Values estimated by a neural network for materials that may not exist:

rhombohedral Ca2Ta8C9 (R-3m, no. 166), (0001) surface
functional: ML-DFT (r2SCAN)
workfunction: 3.30 eV

monoclinic hafnium germanate (C2, no. 5)
functional: ML-DFT (r2SCAN)
predicted VBM–CBM gap: 4.22 eV

triclinic Sr4Ga4Ag2Se5S8 (P-1, no. 2), strontium on the gallium site
functional: ML-hybrid DFT (HSE06)
remark: further charges may be stable
(0/-) level relative to the valence band maximum: 0.37 eV

In0.5Al0.125Ga0.375Sb/Al0.1875In0.8125Sb heterojunction grown on GaAs0.5Sb0.5(001)
functional: ML-HSE06 with spin–orbit coupling
remark: this method failed a lab check
band offset VBM(In0.5Al0.125Ga0.375Sb) − VBM(In0.8125Al0.1875Sb): -0.05 eV

tetragonal Cu5P (P4/mmm, no. 123)
functional: ML-DFT (r2SCAN)
predicted VBM–CBM gap: 0.00 eV

rhombohedral TlY2NbO6 (R-3, no. 148)
functional: ML-PBE0
ε_inf: 3.88

Ta5B6/ZnO(0001)
functional: ML-DFT (r2SCAN)
interfacial energy σ: -0.48 J m-2

amorphous Ti–W–La–O (22.4 at.% Ti, 6.6 at.% W, 2.5 at.% La and 68.5 at.% O)
functional: ML-r2SCAN+rVV10
remark: a learned potential made the glass
elastic modulus: 90 GPa

Ga0.6875In0.3125As/In0.125Al0.875As0.6875P0.3125 heterojunction grown on GaAs(001)
functional: ML-HSE06 with spin–orbit coupling
remark: this method failed a lab check
band offset CBM(In0.125Al0.875As0.6875P0.3125) − CBM(In0.3125Ga0.6875As): 0.37 eV

tetragonal barium indium niobate (P4/mmm, no. 123)
functional: ML-DFT (r2SCAN)
CBM effective mass: 0.69 m_e

triclinic C18H33N3O5 (P1, no. 1)
functional: ML-r2SCAN+rVV10
CBM effective mass: 8.3 m_e

cubic SrN2O6(110) with a cubic Nb3Pt(110) overlayer
functional: ML-r2SCAN+rVV10
remark: this method failed a lab check
work per unit area to separate the interface into two free surfaces: 4.25 J m-2

amorphous LaCN (atomic ratio La:C:N = 68:26:6, mass density 2.439 g cm⁻³)
functional: ML-DFT (r2SCAN)
remark: a learned potential made the glass
dielectric constant κ (static): 18.8

clinokurchatovite (CaMgB2O5), (11-2) surface
functional: ML-DFT (r2SCAN)
ionization potential (IP): 6.17 eV

triclinic Ca3Zn6Mo2O15 (P-1, no. 2), fluorine replacing oxygen, in the growth regime where the defect forms most readily
functional: ML-r2SCAN with HSE06 band edges
remark: further charges may be stable
defect formation energy E^f for a mid-gap Fermi level: -0.41 eV

BeB2S4 (I-42m)
functional: ML-DFT (r2SCAN)
E_f: -0.65 eV/atom

amorphous Ta–Al–O (17.8 at.% Ta, 15.1 at.% Al and 67.1 at.% O)
functional: ML-r2SCAN with HSE06's shift
remark: a learned potential made the glass; this method failed a lab check
predicted E_g (Tauc): 4.88 eV

amorphous Hf–Zn–La–O (21.8 at.% Hf, 9.8 at.% Zn, 6 at.% La and 62.4 at.% O)
functional: ML-r2SCAN+rVV10
remark: a learned potential made the glass
elastic modulus: 120 GPa

amorphous Ta67Al33 oxide
functional: ML-r2SCAN with HSE06's shift
remark: a learned potential made the glass; this method failed a lab check
predicted E_g (Tauc): 4.81 eV

GaSb0.4375As0.5625/Ga0.875In0.125As heterojunction grown on AlAs(001)
functional: ML-HSE06 with spin–orbit coupling
remark: this method failed a lab check
band offset VBM(GaAs0.5625Sb0.4375) − VBM(In0.125Ga0.875As): 0.53 eV

tetragonal La5Au2Bi (I4/mcm, no. 140)
functional: ML-DFT (r2SCAN)
ħω_p: 2.04 eV

La3BaAlSe7 (P63)
functional: ML-r2SCAN+rVV10
hole effective mass m_p*: 1.09 m_e

amorphous GeSi (atomic ratio Ge:Si = 53:47)
functional: ML-r2SCAN+rVV10
remark: a learned potential made the glass
elastic modulus: 94 GPa

orthorhombic CsTaTeO6 (Imma, no. 74), neutral tantalum vacancy, tantalum-rich environment
functional: ML-DFT (r2SCAN)
formation energy E_f: 15.70 eV